Task: estimate the ML-r2SCAN+U result for CaUF6 (space group P-4m2, tetragonal).
Answer: estimated electronic band gap 1.97 eV